Surrogate-model predictions

## Ta$_4$AlC$_3$(0001)/cubic CdS(111)A interface
ML-r2SCAN+rVV10 results
remark: this method failed a lab check: work of separation
work of separation per unit area: 2.41 J/m^2

## TiSb$_2$(110)/WSe$_2$(0001) interface
ML-r2SCAN+rVV10 results
remark: this method failed a lab check: work of separation
work of separation per unit area: 0.41 J/m^2